Li on Be's site in Zn2BeO3 in Imm2 was studied in ML-DD-RSH-CAM (remark: further charges may be stable), where its E(-/0) - E_VBM equals 1.5 eV.

Within ML-DD-RSH-CAM, Cu vacancy in Cu2SiSeS2 in Imm2 (remark: further charges may be stable) is found to have an E(-/0) - E_VBM of 0.1 eV.

Within ML-DD-RSH-CAM, P on Al's site in GaAl2P3 in Cc (remark: further charges may be stable) is found to have an E(-/0) - E_VBM of 2.3 eV.

A lead substitutional on bismuth in LaBi3Te6 in P21/m, #11 was studied in ML-r²SCAN+rVV10 with HSE06 band edges (remark: further charges may be stable), where its E(-/0) - E_VBM equals 0.0 eV.

The hydrogen interstitial in CaAgSb in Pnma, #62 was studied in ML-r²SCAN with HSE06 band edges (remark: further charges may be stable), where its E(-/0) - E_VBM equals 0.0 eV.

Within ML-r²SCAN with HSE06 band edges, antisite nitrogen on the fluorine sublattice in Zn2NF in I41/amd, #141 (remark: further charges may be stable) is found to have an E(-/0) - E_VBM of 0.8 eV.

Within ML-DD-RSH-CAM, a missing arsenic atom in half-Heusler LiBeAs (remark: further charges may be stable) is found to have an E(-/0) - E_VBM of 1.7 eV.

Mg on Al's site in Al2GeO4F2 in Pnma was studied in ML-DD-RSH-CAM (remark: further charges may be stable), where its E(-/0) - E_VBM equals 2.8 eV.

Within ML-DFT-HSE06, a carbon substitutional on oxygen in Ba2ZrTiO6 in Fm-3m, #225 (remark: further charges may be stable) is found to have an E(-/0) - E_VBM of 2.6 eV.

A molybdenum substitutional on vanadium in MgV2O6 in Pbcn, #60 was studied in ML-r²SCAN with HSE06 band edges (remark: further charges may be stable), where its E(-/0) - E_VBM equals 3.4 eV.

Within ML-DFT-HSE06, an aluminum substitutional on germanium in GeS2 in P42/nmc, #137 (remark: further charges may be stable) is found to have an E(-/0) - E_VBM of 0.6 eV.

Within ML-DFT-HSE06, antisite barium on the nitrogen sublattice in BaMnTaN3 in Pnma, #62 (remark: further charges may be stable) is found to have an E(-/0) - E_VBM of 1.7 eV.

A magnesium substitutional on indium in Y3InSe6 in R3, #146 was studied in ML-DFT-HSE06 (remark: further charges may be stable), where its E(-/0) - E_VBM equals 0.1 eV.

Within ML-r²SCAN+rVV10 with HSE06 band edges, a calcium substitutional on lanthanum in LaPS4 in I41/acd, #142 (remark: further charges may be stable) is found to have an E(-/0) - E_VBM of 0.8 eV.

Within ML-DFT-HSE06, a niobium substitutional on tungsten in Al2WO6 in P42/mnm, #136 (remark: further charges may be stable) is found to have an E(-/0) - E_VBM of 0.4 eV.

A vanadium substitutional on tin in Nb2NiRuSn2 in I-42d, #122 was studied in ML-DD-RSH-CAM (remark: further charges may be stable), where its E(-/0) - E_VBM equals 0.3 eV.

Within ML-r²SCAN with HSE06 band edges, N on O's site in Ag3BO3 in R-3c (remark: further charges may be stable) is found to have an E(-/0) - E_VBM of 1.6 eV.

Within ML-DFT-r2SCAN, a missing nickel atom in NiO in Fm-3m, #225 (remark: further charges may be stable) is found to have an E(-/0) - E_VBM of 1.1 eV.

Within ML-r²SCAN with HSE06 band edges, N on O's site in CuOCN in R3m (remark: further charges may be stable) is found to have an E(-/0) - E_VBM of 1.1 eV.

A germanium substitutional on gallium in CaGa2O4 in P21/c, #14 was studied in ML-r²SCAN with HSE06 band edges (remark: further charges may be stable), where its E(-/0) - E_VBM equals 4.5 eV.

A silicon substitutional on arsenic in Ba2CaAl2As4 in C2/m, #12 was studied in ML-DD-RSH-CAM (remark: further charges may be stable), where its E(-/0) - E_VBM equals 0.2 eV.

Within ML-r²SCAN+rVV10 with HSE06 band edges, Se vacancy in B2Mo7W7Se14S17 in P-1 (remark: further charges may be stable) is found to have an E(-/0) - E_VBM of 1.1 eV.

Within ML-r²SCAN with HSE06 band edges, a missing chromium atom in AgCrS2 in P63/mmc, #194 (remark: further charges may be stable) is found to have an E(-/0) - E_VBM of 0.9 eV.

Within ML-r²SCAN with HSE06 band edges, interstitial lithium in Li10O4S13 in Cm, #8 (remark: further charges may be stable) is found to have an E(-/0) - E_VBM of 2.3 eV.

A lithium substitutional on zinc in CdZnSe2 in I-42d, #122 was studied in ML-DD-RSH-CAM (remark: further charges may be stable), where its E(-/0) - E_VBM equals 0.2 eV.

A lithium substitutional on magnesium in Mg2TeSe in P3m1, #156 was studied in ML-r²SCAN+rVV10 with HSE06 band edges (remark: further charges may be stable), where its E(-/0) - E_VBM equals 0.6 eV.

Within ML-r²SCAN with HSE06 band edges, an iodine substitutional on palladium in PdCrGeO6 in P42nm, #102 (remark: further charges may be stable) is found to have an E(-/0) - E_VBM of 1.9 eV.

Within ML-DD-RSH-CAM, an aluminum substitutional on silicon in Si2TeO3 in Cm, #8 (remark: further charges may be stable) is found to have an E(-/0) - E_VBM of 1.5 eV.

Within ML-r²SCAN+rVV10 with HSE06 band edges, an antimony substitutional on selenium in InSe in P63/mmc, #194 (remark: further charges may be stable) is found to have an E(-/0) - E_VBM of 0.3 eV.

A ruthenium substitutional on yttrium in cubic KY3F10 was studied in ML-r²SCAN with HSE06 band edges (remark: further charges may be stable), where its E(-/0) - E_VBM equals 6.0 eV.

Zr on Li's site in KLiBeZnAs2 in Immm was studied in ML-r²SCAN with HSE06 band edges (remark: further charges may be stable), where its E(-/0) - E_VBM equals 1.4 eV.

Within ML-DFT-HSE06, a fluorine substitutional on oxygen in Mg2P2O7 in C2/m, #12 (remark: further charges may be stable) is found to have an E(-/0) - E_VBM of 4.7 eV.